Properties predicted by machine learning for possibly hypothetical materials (not first-principles results)

With ML-DD-r2SCANH with spin-orbit coupling, we obtain for AlAgTeSe [No. 24] a DD-r²SCANH direct–fundamental gap difference Eg,dir − Eg of 0.00 eV.
With ML-DFT-r2SCAN, we obtain for Al4RhY5 [No. 51] a minimum unscreened plasma energy over polarizations of 2.1 eV.
With ML-DFT-r2SCAN, we obtain for W3Rh2Zn10AlMn12 [No. 1] a lowest plasmon energy of 16 eV.
With ML-r2SCAN+rVV10, we obtain for ZrNiHg2Te8Pd2 [No. 1] an ε2 at 0.5 eV excluding the intraband (Drude) term of 39.
With ML-r2SCAN+U, we obtain for WMgO4 [No. 13] a Ranganathan–Ostoja-Starzewski anisotropy index of 0.6.
With ML-DFT-r2SCAN, we obtain for Rh12Sn4Al10Sr7 [No. 164] an ε2 at 1.5 eV excluding the intraband (Drude) term of 21.
With ML-DFT-HSE06, we obtain for Cs2GeSe3 [No. 2] an index of refraction (n) of 2.0.
With ML-DFT-r2SCAN, we obtain for RbBe2BS3Cl2 [No. 167] a Frohlich constant for electrons of 2.9.
With ML-r2SCAN+rVV10, we obtain for AlAgGeSe4 [No. 82] (T = 300 K) an isochoric heat capacity per unit volume of 1.5 MJ/(m³ K).
With ML-DFT-r2SCAN, we obtain for Ti3Sc4O12 [No. 7] a heat capacity per unit mass at constant volume and 298 K of 0.69 J/(g K).
With ML-DFT-r2SCAN, we obtain for NiScSi5 [No. 123] an ε2 at 2 eV excluding the intraband (Drude) term of 28.
Calculations on IrGd3Br3 [No. 214] with ML-r2SCAN+rVV10 yield a mean interband ε″ (800–2500 nm) of 9.
Calculations on ZnCaBaN2 [No. 107] with ML-DFT-r2SCAN yield a maximum thin-film energy harvesting figure of merit of 1.4 GPa.
With ML-DFT-r2SCAN, we obtain for ZrCa2Ge9 [No. 123] a bulk modulus B of 71 GPa.
Calculations on BaGa2Te2Se2 [Cccm] with ML-r2SCAN+rVV10 yield a Debye temperature ΘD based on the mean phonon frequency ⟨ω⟩ of 241 K.
Calculations on Mn4Cu2AlGe [I4mm] with ML-DFT-r2SCAN yield a Fermi-level spin polarization magnitude of 1 %.
Calculations on Au2Sc5Sb [No. 140] with ML-DFT-r2SCAN yield an ε2 at 0.5 eV excluding the intraband (Drude) term of 61.
With ML-r2SCAN+rVV10, we obtain for Y(0001) on SrF2(110) (fluorite structure) (remark: this method failed a lab check) a contact angle of 106 degrees.
With ML-r2SCAN+rVV10, we obtain for BaMgAgBi2 [I-4m2] a density of states at the Fermi level of 0.40 per eV per atom.
Calculations on ZrMn2Ge4O12 [No. 194] with ML-r2SCAN+U yield a d(log moment)/d(log volume) of 0.1.
With ML-r2SCAN+U+rVV10 shifted to the HSE06 gap, we obtain for CdMnMg4Br12 [No. 198] a constringence of 31.
Calculations on NaLiCeCl6 [P-31c] with ML-r2SCAN+rVV10 yield an average volume per atom of 25 Å^3/atom.
Calculations on Bi2InAu3 [No. 166] with ML-r2SCAN+rVV10 yield an elastic tensor component C44 of 18 GPa.
Calculations on AgAl3As2S2 [P-4m2] with ML-DFT-r2SCAN yield a lattice vibrational free energy at 600 K of -120 meV/atom.